# Learned estimates of DFT results for known or invented materials

Crystal; Space group; System; Functional; Defect formation energy [eV]
K8NbPbAs5; #15; neutral V_As center, As-rich; ML-r2SCAN meta-GGA; 2.8
BeAl2Se4; #82; neutral V_Se center, Se-rich; ML-r2SCAN+rVV10; 3.6
Sr3Bi2Se6; C2/m; neutral Se vacancy, Se-rich; ML-r2SCAN+rVV10; 2.5
MgZnSe2; #26; neutral V_Se center, Se-rich; ML-r2SCAN+D4; 4.1
Ge5Se4P; #71; neutral V_P center, P-rich; ML-r2SCAN meta-GGA; 0.4
Th3CN2; #164; neutral V_N center, N-rich; ML-r2SCAN meta-GGA; 4.0
dihafnium nitride (Hf2N); #227; neutral V_N center, N-rich; ML-r2SCAN meta-GGA; 3.9
NbO-type molybdenum mononitride; -; neutral V_N center, N-rich; ML-r2SCAN meta-GGA; 2.0